Surrogate-model predictions

| formula | method | remark | result |
|---|---|---|---|
| Be(0001) on top of N-terminated TaN(10−12) (tungsten carbide structure) | ML-predicted r2SCAN+rVV10 | this method has passed no lab check, and failed one on pairs that react | separation work 2.92 J m⁻² |
| CoSi2(111)/CuAu(001) stack | ML-predicted r2SCAN+rVV10 | - | ideal work of separation (W_sep) 3.25 J m⁻² |
| Nb3B2(100)/Ar(110) stack | ML-predicted r2SCAN+rVV10 | this method failed a lab check: work of separation | ideal work of separation (W_sep) 0.17 J m⁻² |
| I4/mmm TiGa3(112) on Pna21 ZnSiN2(010) | ML-predicted r2SCAN+rVV10 | this method failed a lab check: work of separation | ideal work of separation (W_sep) 2.23 J m⁻² |
| Pnnm NiSb2(101) on I4/mmm Sr2TiO4(001) | ML-predicted r2SCAN+rVV10 | this method failed a lab check: work of separation | ideal work of separation (W_sep) 0.51 J m⁻² |
| Pa-3 CuS2(100) on I-4 Cu2ZnGeTe4(001) | ML-predicted r2SCAN+rVV10 | this method failed a lab check: work of separation | ideal work of separation (W_sep) 0.67 J m⁻² |
| Pmmn Cu3Al(021) on P4/mbm Hf3Ge2(111) | ML-predicted r2SCAN+rVV10 | - | ideal work of separation (W_sep) 3.02 J m⁻² |
| hexagonal GaN(0001)B/AgScO2(0001) stack | ML-predicted r2SCAN+rVV10 | - | ideal work of separation (W_sep) 2.87 J m⁻² |
| LaPd3(110)/LaGa2(0001) stack | ML-predicted r2SCAN+rVV10 | - | ideal work of separation (W_sep) 2.77 J m⁻² |
| MnPt(001)/ThGe(100) stack | ML-predicted r2SCAN+rVV10 | - | ideal work of separation (W_sep) 2.99 J m⁻² |
| Y(0001) on top of Mo-terminated Mo3Si(001) (A15 type) | ML-predicted r2SCAN+rVV10 | this method has passed no lab check, and failed one on pairs that react | separation work 3.14 J m⁻² |
| MgPd(111)/PtGe2(010) stack | ML-predicted r2SCAN+rVV10 | - | ideal work of separation (W_sep) 2.46 J m⁻² |
| Li(110)/TiRu(100) stack | ML-predicted r2SCAN+rVV10 | - | ideal work of separation (W_sep) 2.64 J m⁻² |
| NbC(100)/SnF4(001) stack | ML-predicted r2SCAN+rVV10 | this method failed a lab check: work of separation | ideal work of separation (W_sep) 0.79 J m⁻² |
| Pna21 BeSiN2(010) on P3121 GeO2(01-11) | ML-predicted r2SCAN+rVV10 | - | ideal work of separation (W_sep) 1.69 J m⁻² |
| Sn(101)/monoclinic ZrO2(110) stack | ML-predicted r2SCAN+rVV10 | this method failed a lab check: work of separation | ideal work of separation (W_sep) 0.71 J m⁻² |
| CuInO2(01-12)/cubic CdS(110) stack | ML-predicted r2SCAN+rVV10 | - | ideal work of separation (W_sep) 1.11 J m⁻² |
| Sc5Si3(10-10)/KNbO3(010) stack | ML-predicted r2SCAN+rVV10 | this method failed a lab check: work of separation | ideal work of separation (W_sep) 2.34 J m⁻² |
| β-Co(100)/Bi2MoO6(110) stack | ML-predicted r2SCAN+rVV10 | this method failed a lab check: work of separation | ideal work of separation (W_sep) 1.17 J m⁻² |
| Cu(100)/TaB2(0001) stack | ML-predicted r2SCAN+rVV10 | - | ideal work of separation (W_sep) 4.1 J m⁻² |
| CaAgAs(10-10)/BaS3(100) stack | ML-predicted r2SCAN+rVV10 | - | ideal work of separation (W_sep) 1.49 J m⁻² |
| Mo3Ge(110)/ScF3(110) stack | ML-predicted r2SCAN+rVV10 | this method failed a lab check: work of separation | ideal work of separation (W_sep) 0.93 J m⁻² |
| ZrW2(100)/TiN(100) stack | ML-predicted r2SCAN+rVV10 | - | ideal work of separation (W_sep) 2.69 J m⁻² |
| Pm-3m Ti3AlN(110) on I4/mmm Ba2ZnN2(001) | ML-predicted r2SCAN+rVV10 | this method failed a lab check: work of separation | ideal work of separation (W_sep) 2.53 J m⁻² |
| Nd2O2Se(0001)/rhombohedral Al2O3(0001) stack | ML-predicted r2SCAN+rVV10 | - | ideal work of separation (W_sep) 1.82 J m⁻² |
| YbSi2(10-11)/ScPdSb(110) stack | ML-predicted r2SCAN+rVV10 | this method failed a lab check: work of separation | ideal work of separation (W_sep) 1.72 J m⁻² |
| Mo2N(101)/Ca2SiO4(010) stack | ML-predicted r2SCAN+rVV10 | this method failed a lab check: work of separation | ideal work of separation (W_sep) 1.8 J m⁻² |
| P42/mnm IrO2(110) on Pm-3m NbIr3(100) | ML-predicted r2SCAN+rVV10 | - | ideal work of separation (W_sep) 4.03 J m⁻² |
| TaO2(100)/Mo5Si3(100) stack | ML-predicted r2SCAN+rVV10 | - | ideal work of separation (W_sep) 2.16 J m⁻² |
| CoGe(001)/YAg(100) stack | ML-predicted r2SCAN+rVV10 | - | ideal work of separation (W_sep) 3.99 J m⁻² |
| P-62m Pd2Si(0001) on Cmcm Zr3AlN(001) | ML-predicted r2SCAN+rVV10 | - | ideal work of separation (W_sep) 3.62 J m⁻² |
| Pnma SrCaSi(001) on P-3m1 PtS2(0001) | ML-predicted r2SCAN+rVV10 | - | ideal work of separation (W_sep) 1.33 J m⁻² |